Approximate values from a learned model for real and hypothetical materials (not simulated directly)

| formula | space group | system | functional | remark | result |
|---|---|---|---|---|---|
| CdS | P3221 | Cd migration by the vacancy mechanism, charge: 2, path: the easiest | ML-HSE06 on a learned potential's paths | - | migration barrier E_m 0.58 eV |
| CaP2N4 | Cc, #9 | - | ML-r2SCAN and PBEsol+U | - | low-frequency dielectric constant 11.9 |
| AlSb0.1875As0.8125/Al0.4375In0.5625As interface (substrate: InP(001)) | - | - | ML-HSE06+SOC | this method failed a lab check | valence band offset E_v(first layer) − E_v(second layer) 0.03 eV |
| SiC2N4(111) (Pn-3m) on top of PbSe(100) (Fm-3m) | - | - | ML-r2SCAN+rVV10 | this method failed a lab check | ideal work of separation (W_sep) 0.73 J/m² |
| BaAuGe2 | Cmcm, #63 | (100) surface plane | ML-r²SCAN | - | surface energy 0.68 J/m² |
| NiZr2O5 | Pnma, #62 | (011) surface plane, from the bulk band edges | ML-r2SCAN+U | - | ionization energy 6.08 eV |
| ScY3V4O16 | P3m1 | - | ML-r²SCAN | - | hole effective mass 4.6 m_e |
| CaSi2O5 | P-1 | interstitial O | ML-r2SCAN with HSE06 band edges | further charges may be stable | trap level E_t − E_v (0/+1) 1.06 eV |